According to ML-HSE, a (10-10)-oriented surface of Cr₂Rb₃Br₉ in P6₃/mmc (from the bulk band edges) has an ionization energy of 6.70 eV.
At the ML-r²SCAN+rVV10 level, a (010)-oriented surface of ordered Mg₀.₅Zn₀.₅Te in Pmc2₁ (from the bulk band edges) shows an ionization energy of 5.78 eV.
At the ML-HSE level, a (011)-oriented surface of Zn₃Li₅Cs₂H₈N₇ in P-1 (from the bulk band edges) shows an ionization energy of 3.48 eV.
According to ML-HSE, a (100)-oriented surface of BTiTaO₆ in P4₂nm (from the bulk band edges) has an ionization energy of 8.78 eV.
According to ML-HSE, a (100)-oriented surface of LiSbO₂ in C2/c (from the bulk band edges) has an ionization energy of 5.36 eV.
According to ML-HSE, a (100)-oriented surface of Ni₃Mo₂O₁₁S in P-1 (from the bulk band edges) has an ionization energy of 7.60 eV.
According to ML-r²SCAN, the (001) surface of Th3W4N12 in Amm2 (from the bulk band edges) has an ionization energy of 5.09 eV.
At the ML-HSE level, a (011)-oriented surface of C₁₀H₁₅Cl₂CrO in P-1 (from the bulk band edges) shows an ionization energy of 6.19 eV.
At the ML-HSE level, a (011)-oriented surface of AlO₂H in P2₁/m (from the bulk band edges) shows an ionization energy of 8.24 eV.
At the ML-HSE level, a (21-30)-oriented surface of CdSe in P6₃mc (from the bulk band edges) shows an ionization energy of 6.32 eV.
At the ML-r²SCAN level, a (001)-oriented surface of PbSiO₃ in P2₁/m (from the bulk band edges) shows an ionization energy of 5.55 eV.
At the ML-r²SCAN level, a (021)-oriented surface of HfO₂ in Pbcn (from the bulk band edges) shows an ionization energy of 7.59 eV.
According to ML-r²SCAN+rVV10, the (1-12) surface of NaInGeSe4 in P1 (from the bulk band edges) has an ionization energy of 6.17 eV.
At the ML-HSE level, a (107)-oriented surface of Ca₄Ba₃O₇ in Immm (from the bulk band edges) shows an ionization energy of 3.99 eV.
At the ML-r²SCAN+U level, a (0001)-oriented surface of AlFe₂P₃O₁₂ in P6₃/m (from the bulk band edges) shows an ionization energy of 7.03 eV.
At the ML-HSE level, a (20-1)-oriented surface of Cu₂O₂ in C2/m (from the bulk band edges) shows an ionization energy of 6.21 eV.
At the ML-r²SCAN level, a (001)-oriented surface of Cd₃Bi₂O₆ in P-1 (from the bulk band edges) shows an ionization energy of 5.38 eV.
According to ML-HSE, a (11-2)-oriented surface of BaSiAs₂O₈ in C2/m (from the bulk band edges) has an ionization energy of 9.02 eV.
At the ML-r²SCAN level, a (131)-oriented surface of Ta₂ScAm₃BaSi₄O₂₀ in Cmm2 (from the bulk band edges) shows an ionization energy of 5.45 eV.
According to ML-HSE, a (10-1)-oriented surface of KH₄C₂PO₆ in P2₁ (from the bulk band edges) has an ionization energy of 7.79 eV.
According to ML-r²SCAN, the (210) surface of RaSO4 in Pnma (from the bulk band edges) has an ionization energy of 7.62 eV.
At the ML-HSE level, the (110) surface of Be5Te3Se2 in I-4m2 (from the bulk band edges) shows an ionization energy of 5.76 eV.
According to ML-r²SCAN+rVV10, a (001)-oriented surface of ordered Hg₀.₅Mg₀.₅Se in P-4m2 (from the bulk band edges) has an ionization energy of 5.90 eV.
According to ML-HSE, a (311)-oriented surface of DyAgK₂Br₆ in Fm-3m (from the bulk band edges) (remark: 4f levels left out) has an ionization energy of 6.89 eV.
According to ML-HSE, the (11-20) surface of HfV(PO4)3 in R3c (from the bulk band edges) has an ionization energy of 10.60 eV.
According to ML-HSE, a (0001)-oriented surface of CaBa₂O₃ in P-3m1 (from the bulk band edges) has an ionization energy of 3.15 eV.
At the ML-HSE level, the (011) surface of BaCuScSe3 in Cmcm (from the bulk band edges) shows an ionization energy of 5.47 eV.
At the ML-r²SCAN+rVV10 level, a (010)-oriented surface of Se₈H₁₁VO₇ in P-1 (from the bulk band edges) shows an ionization energy of 5.11 eV.
At the ML-HSE level, a (11-20)-oriented surface of Zn₁₂Mg₄TeS₁₅ in R3m (from the bulk band edges) shows an ionization energy of 5.88 eV.
According to ML-r²SCAN, a (01-15)-oriented surface of ZnSrO₂ in R-3m (from the bulk band edges) has an ionization energy of 4.62 eV.
According to ML-r²SCAN+rVV10, a (101)-oriented surface of CdTlBr₃ in Pnma (from the bulk band edges) has an ionization energy of 6.46 eV.
At the ML-HSE level, a (11-24)-oriented surface of CaTe in P6₃/mmc (from the bulk band edges) shows an ionization energy of 4.74 eV.